| Formula | Symmetry | Theory | Remark | Predicted band gap [eV] |
|---|---|---|---|---|
| Ti16N15 | P4/mmm | ML-DFT (r2SCAN) | - | 0.0 |
| GaPd8V2 | C2/m | ML-DFT (r2SCAN) | - | 0.0 |
| OPSe2TeTl | P-1 | ML-DFT (r2SCAN) | - | 1.3 |
| BiInP2 | P3m1 | ML-r2SCAN+rVV10 | - | 0.4 |
| AuLaPd | C2/c | ML-DFT (r2SCAN) | - | 0.0 |
| sodium metasilicate | Cmc21 | ML-r2SCAN+rVV10 | - | 4.7 |
| Al2Co2Cu9SiTa | Fm-3m | ML-DFT (r2SCAN) | - | 0.0 |
| potassium plumbite | P-1 | ML-DFT (r2SCAN) | - | 2.3 |
| Ge2Ga4Al3 | P-1 | ML-DFT (r2SCAN) | - | 0.0 |
| K2HfBr2Cl4 | C2/m | ML-r2SCAN+rVV10 | - | 4.0 |
| CeCl6Li2 | R-3 | ML-r2SCAN+rVV10 | - | 1.9 |
| Ca2MnS3 | Pnma | ML-r2SCAN+rVV10 | - | 2.1 |
| Ba2Nb3Bi4 | Fmmm | ML-r2SCAN+rVV10 | - | 0.0 |
| FGe4Li4O13 | F-43m | ML-DFT (r2SCAN) | - | 0.3 |
| CoV2CuGa4 | R-3m | ML-DFT (r2SCAN) | - | 0.0 |
| Ag6MnS8SeV3 | F-43m | ML-r2SCAN+rVV10 | - | 0.1 |
| B9IrRe3Ru2 | R3m | ML-DFT (r2SCAN) | - | 0.0 |
| HfRu2Zr | P4/mmm | ML-DFT (r2SCAN) | - | 0.0 |
| Li12MgMo3O20Te2 | P-1 | ML-r2SCAN+rVV10 | - | 3.0 |
| Al6RhSr | P4/mmm | ML-DFT (r2SCAN) | - | 0.0 |
| Ge2Ni4Sc3Si2 | Immm | ML-DFT (r2SCAN) | - | 0.0 |
| AgCs2I6V | C2/m | ML-r2SCAN+U+rVV10 | - | 0.7 |
| BaCa2F8 | C2/m | ML-DFT (r2SCAN) | - | 1.5 |
| tetragonal lithium ytterbium fluoride | - | ML-optB86b-vdW | - | 0.9 |
| Cs4Cu6S5 | P63/m | ML-r2SCAN+U | - | 1.8 |
| Al3Cu2In3Rh2Sn2 | P-4m2 | ML-DFT (r2SCAN) | - | 0.0 |
| As4GeNi | P21/c | ML-DFT (r2SCAN) | - | 0.0 |
| SrNi2Cu2Au2ZnSn2 | R-3m | ML-DFT (r2SCAN) | - | 0.0 |
| GaNiSm2 | Fm-3m | ML-DFT (r2SCAN) | 4f levels left out | 0.0 |
| CaCl4Sr | I41/a | ML-r2SCAN+rVV10 | - | 6.0 |
| CuPt5Zr | P4/mmm | ML-DFT (r2SCAN) | - | 0.0 |
| N5ScZr5 | Cm | ML-DFT (r2SCAN) | - | 0.0 |